{"compound": "Mg2CuBTe4", "space_group": "Pmn2_1, no. 31", "method": "ML-HSE", "estimated VBM–CBM gap [eV]": 2.28}